{"formula": "Rh₂AgGeTe₄", "sg": "I-42m", "xc": "ML-r2SCAN+rVV10", "ε2^inter(5 eV)": 8.03}
{"formula": "Rh2ZrZn", "sg": "Fm-3m", "xc": "ML-DFT-r2SCAN", "ε2^inter(5 eV)": 12.9}